Q: What does an ML model of a dielectric-dependent hybrid + spin-orbit coupling give for SrZr0.25Hf0.75O3/LaAl0.25In0.75O3 on LaAl0.5In0.5O3(001) (remark: this method failed a lab check)?
A: The barrier height for electrons going from SrZr₀.₂₅Hf₀.₇₅O₃ to LaAl₀.₂₅In₀.₇₅O₃ is -0.2 eV.

Task: estimate the ML model of a dielectric-dependent hybrid + spin-orbit coupling result for the interface of CaZrO₃ with KNbO₃, (001) orientation, at the in-plane lattice constant of SrTiO₃ (remark: this method failed a lab check).
Answer: barrier height for electrons going from CaZrO₃ to KNbO₃ -3.0 eV

Q: What does an ML model of a dielectric-dependent hybrid + spin-orbit coupling give for the interface of β-Al₀.₅In₀.₅GaO₃ with β-AlGaO₃, (010) orientation, at the in-plane lattice constant of β-Al₁.₅In₀.₂₅Ga₀.₂₅O₃ (remark: this method failed a lab check)?
A: The barrier height for electrons going from β-Al₀.₅In₀.₅GaO₃ to β-AlGaO₃ is 1.3 eV.

Q: What does an ML model of a dielectric-dependent hybrid + spin-orbit coupling give for the interface of β-In₀.₂₅Ga₁.₇₅O₃ with β-Al₀.₇₅In₀.₅Ga₀.₇₅O₃, (001) orientation, at the in-plane lattice constant of β-Ga₂O₃ (remark: this method failed a lab check)?
A: The barrier height for electrons going from β-In₀.₂₅Ga₁.₇₅O₃ to β-Al₀.₇₅In₀.₅Ga₀.₇₅O₃ is 0.2 eV.

Task: estimate the ML model of a dielectric-dependent hybrid + spin-orbit coupling result for the interface of β-Al₀.₇₅In₀.₅Ga₀.₇₅O₃ with β-Al₁.₂₅In₀.₅Ga₀.₂₅O₃, (010) orientation, at the in-plane lattice constant of β-Al₀.₇₅In₀.₅Ga₀.₇₅O₃ (remark: this method failed a lab check).
Answer: barrier height for electrons going from β-Al₀.₇₅In₀.₅Ga₀.₇₅O₃ to β-Al₁.₂₅In₀.₅Ga₀.₂₅O₃ 0.4 eV

Task: estimate the ML model of a dielectric-dependent hybrid + spin-orbit coupling result for the interface of La₀.₅Bi₀.₅ScO₃ with Sr₀.₅Pb₀.₅Sn₀.₅Ge₀.₅O₃, (001) orientation, at the in-plane lattice constant of Ca₀.₅Pb₀.₅Hf₀.₂₅Sn₀.₇₅O₃ (remark: this method failed a lab check).
Answer: barrier height for electrons going from La₀.₅Bi₀.₅ScO₃ to Sr₀.₅Pb₀.₅Sn₀.₅Ge₀.₅O₃ -1.8 eV

Task: estimate the ML model of a dielectric-dependent hybrid + spin-orbit coupling result for β-AlIn0.25Ga0.75O3/β-Ga2O3 on β-Fe2O3(001) (remark: this method failed a lab check).
Answer: barrier height for electrons going from β-AlIn₀.₂₅Ga₀.₇₅O₃ to β-Ga₂O₃ -0.6 eV

Task: estimate the ML model of a dielectric-dependent hybrid + spin-orbit coupling result for the interface of Ba₀.₅Pb₀.₅Hf₀.₇₅Sn₀.₂₅O₃ with PbSnO₃, (001) orientation, at the in-plane lattice constant of SrZr₀.₅Sn₀.₅O₃ (remark: this method failed a lab check).
Answer: barrier height for electrons going from Ba₀.₅Pb₀.₅Hf₀.₇₅Sn₀.₂₅O₃ to PbSnO₃ -1.3 eV

Task: estimate the ML model of a dielectric-dependent hybrid + spin-orbit coupling result for the interface of β-In₀.₂₅Ga₁.₇₅O₃ with β-Al₁.₂₅Ga₀.₇₅O₃, (010) orientation, at the in-plane lattice constant of β-Al₀.₇₅In₀.₅Ga₀.₇₅O₃ (remark: this method failed a lab check).
Answer: barrier height for electrons going from β-In₀.₂₅Ga₁.₇₅O₃ to β-Al₁.₂₅Ga₀.₇₅O₃ 1.4 eV

Task: estimate the ML model of a dielectric-dependent hybrid + spin-orbit coupling result for the interface of β-Al₀.₅Ga₁.₅O₃ with β-AlIn₀.₅Ga₀.₅O₃, (001) orientation, at the in-plane lattice constant of β-Al₁.₂₅In₀.₂₅Ga₀.₅O₃ (remark: this method failed a lab check).
Answer: barrier height for electrons going from β-Al₀.₅Ga₁.₅O₃ to β-AlIn₀.₅Ga₀.₅O₃ -0.3 eV

Q: What does an ML model of a dielectric-dependent hybrid + spin-orbit coupling give for β-Al0.5In0.25Ga1.25O3/β-Al1.5Ga0.5O3 on β-Ga2O3(−201) (remark: this method failed a lab check)?
A: The barrier height for electrons going from β-Al₀.₅In₀.₂₅Ga₁.₂₅O₃ to β-Al₁.₅Ga₀.₅O₃ is 0.9 eV.

Task: estimate the ML model of a dielectric-dependent hybrid + spin-orbit coupling result for LaAlO3/AgTaO3 on KTaO3(001) (remark: this method failed a lab check).
Answer: barrier height for electrons going from LaAlO₃ to AgTaO₃ -1.4 eV

Q: What does an ML model of a dielectric-dependent hybrid + spin-orbit coupling give for the interface of KNbO₃ with SrZrO₃, (001) orientation, at the in-plane lattice constant of SrTiO₃ (remark: this method failed a lab check)?
A: The barrier height for electrons going from KNbO₃ to SrZrO₃ is 2.6 eV.

Q: What does an ML model of a dielectric-dependent hybrid + spin-orbit coupling give for the interface of AgSbO₃ with CaHfO₃, (001) orientation, at the in-plane lattice constant of Ca₀.₅Pb₀.₅Sn₀.₅Ti₀.₅O₃ (remark: this method failed a lab check)?
A: The barrier height for electrons going from AgSbO₃ to CaHfO₃ is 3.9 eV.

Q: What does an ML model of a dielectric-dependent hybrid + spin-orbit coupling give for the interface of KTaO₃ with LaAlO₃, (001) orientation, at the in-plane lattice constant of PbTiO₃ (remark: this method failed a lab check)?
A: The barrier height for electrons going from KTaO₃ to LaAlO₃ is 1.8 eV.

Task: estimate the ML model of a dielectric-dependent hybrid + spin-orbit coupling result for β-CoScO3/β-Al1.25Ga0.75O3 on β-Al0.5Ga1.5O3(−201) (remark: this method failed a lab check).
Answer: barrier height for electrons going from β-CoScO₃ to β-Al₁.₂₅Ga₀.₇₅O₃ 0.6 eV

Q: What does an ML model of a dielectric-dependent hybrid + spin-orbit coupling give for the interface of CaHfO₃ with PbZrO₃, (001) orientation, at the in-plane lattice constant of SrHfO₃ (remark: this method failed a lab check)?
A: The barrier height for electrons going from CaHfO₃ to PbZrO₃ is -2.0 eV.

Q: What does an ML model of a dielectric-dependent hybrid + spin-orbit coupling give for the interface of SrSnO₃ with K₀.₅Na₀.₅TaO₃, (001) orientation, at the in-plane lattice constant of KSbO₃ (remark: this method failed a lab check)?
A: The barrier height for electrons going from SrSnO₃ to K₀.₅Na₀.₅TaO₃ is -0.3 eV.

Q: What does an ML model of a dielectric-dependent hybrid + spin-orbit coupling give for the interface of SrZrO₃ with KTaO₃, (001) orientation, at the in-plane lattice constant of Ba₀.₅Pb₀.₅TiO₃ (remark: this method failed a lab check)?
A: The barrier height for electrons going from SrZrO₃ to KTaO₃ is -1.9 eV.

Task: estimate the ML model of a dielectric-dependent hybrid + spin-orbit coupling result for PbZr0.25Ge0.75O3/KTaO3 on PbZrO3(001) (remark: this method failed a lab check).
Answer: barrier height for electrons going from PbZr₀.₂₅Ge₀.₇₅O₃ to KTaO₃ 0.0 eV

Task: estimate the ML model of a dielectric-dependent hybrid + spin-orbit coupling result for CaSnO3/BiAlO3 on Y0.5Bi0.5Al0.5Lu0.5O3(001) (remark: this method failed a lab check).
Answer: barrier height for electrons going from CaSnO₃ to BiAlO₃ -0.9 eV

Task: estimate the ML model of a dielectric-dependent hybrid + spin-orbit coupling result for the interface of β-Al₀.₅Ga₁.₅O₃ with β-Al₀.₅In₀.₂₅Ga₁.₂₅O₃, (010) orientation, at the in-plane lattice constant of β-Al₀.₂₅Ga₁.₇₅O₃ (remark: this method failed a lab check).
Answer: barrier height for electrons going from β-Al₀.₅Ga₁.₅O₃ to β-Al₀.₅In₀.₂₅Ga₁.₂₅O₃ -0.3 eV

Task: estimate the ML model of a dielectric-dependent hybrid + spin-orbit coupling result for the interface of PbTiO₃ with AgNbO₃, (001) orientation, at the in-plane lattice constant of SrTiO₃ (remark: this method failed a lab check).
Answer: barrier height for electrons going from PbTiO₃ to AgNbO₃ -0.5 eV

Q: What does an ML model of a dielectric-dependent hybrid + spin-orbit coupling give for the interface of β-Al₀.₂₅In₀.₂₅Ga₁.₅O₃ with β-Al₀.₇₅In₀.₅Ga₀.₇₅O₃, (2̄01) orientation, at the in-plane lattice constant of β-Al₀.₅In₀.₂₅Ga₁.₂₅O₃ (remark: this method failed a lab check)?
A: The barrier height for electrons going from β-Al₀.₂₅In₀.₂₅Ga₁.₅O₃ to β-Al₀.₇₅In₀.₅Ga₀.₇₅O₃ is 0.1 eV.

Task: estimate the ML model of a dielectric-dependent hybrid + spin-orbit coupling result for Y0.5Bi0.5ScO3/La0.5Bi0.5YO3 on BaHf0.25Sn0.75O3(001) (remark: this method failed a lab check).
Answer: barrier height for electrons going from Y₀.₅Bi₀.₅ScO₃ to La₀.₅Bi₀.₅YO₃ 0.1 eV

Q: What does an ML model of a dielectric-dependent hybrid + spin-orbit coupling give for the interface of AgNbO₃ with Sr₀.₅Ca₀.₅Zr₀.₇₅Ti₀.₂₅O₃, (001) orientation, at the in-plane lattice constant of NdScO₃ (remark: this method failed a lab check)?
A: The barrier height for electrons going from AgNbO₃ to Sr₀.₅Ca₀.₅Zr₀.₇₅Ti₀.₂₅O₃ is 1.5 eV.

Q: What does an ML model of a dielectric-dependent hybrid + spin-orbit coupling give for the interface of β-AlGaO₃ with β-Al₁.₅Ga₀.₅O₃, (010) orientation, at the in-plane lattice constant of β-Al₀.₅Ga₁.₅O₃ (remark: this method failed a lab check)?
A: The barrier height for electrons going from β-AlGaO₃ to β-Al₁.₅Ga₀.₅O₃ is 0.4 eV.

Q: What does an ML model of a dielectric-dependent hybrid + spin-orbit coupling give for K0.5Ag0.5TaO3/CaHf0.25Ti0.75O3 on PbTiO3(001) (remark: this method failed a lab check)?
A: The barrier height for electrons going from K₀.₅Ag₀.₅TaO₃ to CaHf₀.₂₅Ti₀.₇₅O₃ is 0.1 eV.

Q: What does an ML model of a dielectric-dependent hybrid + spin-orbit coupling give for KSbO3/YScO3 on LaScO3(001) (remark: this method failed a lab check)?
A: The barrier height for electrons going from KSbO₃ to YScO₃ is 3.9 eV.

Q: What does an ML model of a dielectric-dependent hybrid + spin-orbit coupling give for Sr0.5Pb0.5Hf0.75Sn0.25O3/KNbO3 on Ba0.5Pb0.5SnO3(001) (remark: this method failed a lab check)?
A: The barrier height for electrons going from Sr₀.₅Pb₀.₅Hf₀.₇₅Sn₀.₂₅O₃ to KNbO₃ is -2.1 eV.

Task: estimate the ML model of a dielectric-dependent hybrid + spin-orbit coupling result for the interface of β-Al₁.₂₅In₀.₅Ga₀.₂₅O₃ with β-Al₀.₂₅In₀.₅Ga₁.₂₅O₃, (010) orientation, at the in-plane lattice constant of β-AlGaO₃ (remark: this method failed a lab check).
Answer: barrier height for electrons going from β-Al₁.₂₅In₀.₅Ga₀.₂₅O₃ to β-Al₀.₂₅In₀.₅Ga₁.₂₅O₃ -0.7 eV

Q: What does an ML model of a dielectric-dependent hybrid + spin-orbit coupling give for the interface of KNbO₃ with SrTi₀.₂₅Ge₀.₇₅O₃, (001) orientation, at the in-plane lattice constant of K₀.₅Na₀.₅NbO₃ (remark: this method failed a lab check)?
A: The barrier height for electrons going from KNbO₃ to SrTi₀.₂₅Ge₀.₇₅O₃ is 1.2 eV.